Estimates from a network trained on simulations for materials that may not exist (not calculations)

GdScK₂O₄ (space group C2/c) / ML-HSE / estimated band gap: 5.2 eV
Ga₇Ca₂NaF₂₄ (space group Cm) / ML-HSE / estimated band gap: 5.1 eV
AlNaAs₂O₇ (space group P2₁/c) / ML-HSE / estimated band gap: 5.3 eV
Ag3GaSnO5 (space group R3) / ML-HSE / estimated band gap: 1.3 eV
Mo₈SrO₂₄ (space group Pm3̄) / ML-HSE / estimated band gap: 0.0 eV
V₃Cu₂HS₆ (space group P6₃/mcm) / ML-HSE / estimated band gap: 0.7 eV
Ti₂HfAgS₆ (space group P3̄1m) / ML-HSE / estimated band gap: 0.0 eV
IrTa₂MgCa₅O₁₃ (space group P1̄) / ML-HSE / estimated band gap: 1.5 eV
YMgGe (space group P63mc) / ML-HSE / estimated band gap: 0.0 eV
Zn₃YBa₃SbO₁₀ (space group I4₁/amd) / ML-DD-RSH-CAM with spin-orbit coupling / estimated band gap: 4.7 eV
Cu₃S₂F₂ (space group Pm3̄n) / ML-HSE / estimated band gap: 0.0 eV
CrTl₄SbCl₁₂ (space group P4/mmm) / ML-HSE / estimated band gap: 1.7 eV
W2(PO4)3 (space group R-3) / ML-HSE / estimated band gap: 1.1 eV
Hg₃Tl₉ScRb₉F₂₇ (space group Pmm2) / ML-HSE / estimated band gap: 3.3 eV
PbMn₅Sr₆O₁₈ (space group Cmce) / ML-HSE / estimated band gap: 3.3 eV
Mn₂CeH₄Br₇ (space group C2/m) / ML-HSE / estimated band gap: 4.1 eV
Al₄ZnP₂S₄ (space group C222) / ML-HSE / estimated band gap: 2.9 eV
ZrGaLaO₅ (space group C2/c) / ML-HSE / estimated band gap: 5.6 eV
Au₄Na₄IBr₃Cl₈ (space group Pm) / ML-HSE / estimated band gap: 1.3 eV
Al₂Na₄Si₃BN₅O₅ (space group Fdd2) / ML-DD-r²SCANH with spin-orbit coupling / estimated band gap: 6.7 eV
ZrY₂O₅ (space group C2/m) / ML-DD-r²SCANH with spin-orbit coupling / estimated band gap: 6.4 eV
Al₁₀Ga₂BaZn₅O₂₄ (space group C2) / ML-DD-r²SCANH with spin-orbit coupling / estimated band gap: 6.9 eV
AgSc₁₀LiS₁₆ (space group P6₃mc) / ML-DD-RSH-CAM / estimated band gap: 2.6 eV
Y₆CTe₃S₂ (space group Cm) / ML-HSE / estimated band gap: 0.0 eV